Surrogate-model predictions

{"formula": "hexagonal beryllium oxide (0001)A/rhombohedral Ba3P2O8 (0001) interface", "xc": "ML-r2SCAN+rVV10", "work of separation per unit area [J m-2]": 1.77}
{"formula": "cubic nickel monoaluminide (111)/cubic lanthanum tristannide (100) interface", "xc": "ML-r2SCAN+rVV10", "work of separation per unit area [J m-2]": 2.75}
{"formula": "monoclinic CuAl (10-1)/monoclinic copper germanium sulfide (010) interface", "xc": "ML-r2SCAN+rVV10", "remark": "this method failed a lab check: work of separation", "work of separation per unit area [J m-2]": 1.47}
{"formula": "tetragonal tantalum dioxide (100)/titanium disilicide (010) (Fddd) interface", "xc": "ML-r2SCAN+rVV10", "work of separation per unit area [J m-2]": 1.66}
{"formula": "cubic Co2FeAl (100)/cubic sodium (110) interface", "xc": "ML-r2SCAN+rVV10", "work of separation per unit area [J m-2]": 1.32}
{"formula": "tetragonal tetrapalladium sulfide (001)/orthorhombic lead zirconate (001) interface", "xc": "ML-r2SCAN+rVV10", "remark": "this method failed a lab check: work of separation", "work of separation per unit area [J m-2]": 1.52}
{"formula": "Pm-3m Ba3SnO(100) on Fm-3m Li2Te(111)", "xc": "ML-r2SCAN+rVV10", "remark": "this method failed a lab check: work of separation", "work of separation per unit area [J m-2]": 0.87}
{"formula": "cubic sodium (110)/cubic zirconium nitride (100) interface", "xc": "ML-r2SCAN+rVV10", "work of separation per unit area [J m-2]": 0.64}
{"formula": "cubic erbium antimonide (100)/cubic ZrW2 (100) interface", "xc": "ML-r2SCAN+rVV10", "work of separation per unit area [J m-2]": 2.57}
{"formula": "hexagonal neodymium (0001)/orthorhombic hafnium monosilicide (110) interface", "xc": "ML-r2SCAN+rVV10", "work of separation per unit area [J m-2]": 2.42}
{"formula": "I4/mmm MoSi2(110) on Pm-3m CoAl(110)", "xc": "ML-r2SCAN+rVV10", "work of separation per unit area [J m-2]": 4.22}
{"formula": "hexagonal molybdenum ditelluride (0001)/orthorhombic CaPtO3 (010) interface", "xc": "ML-r2SCAN+rVV10", "work of separation per unit area [J m-2]": 0.68}
{"formula": "hexagonal chromium aluminum carbide (0001)/cubic cesium hexachloroplumbate(IV) (111) interface", "xc": "ML-r2SCAN+rVV10", "remark": "this method failed a lab check: work of separation", "work of separation per unit area [J m-2]": 2.1}
{"formula": "cubic YbHg (111)/hexagonal osmium (10-11) interface", "xc": "ML-r2SCAN+rVV10", "work of separation per unit area [J m-2]": 3.04}
{"formula": "rhombohedral copper aluminum oxide (01-12)/cubic SiC2N4 (100) interface", "xc": "ML-r2SCAN+rVV10", "work of separation per unit area [J m-2]": 1.03}
{"formula": "tetragonal thorium silicate (110)/orthorhombic disilicon dinitride oxide (100) interface", "xc": "ML-r2SCAN+rVV10", "work of separation per unit area [J m-2]": 2.5}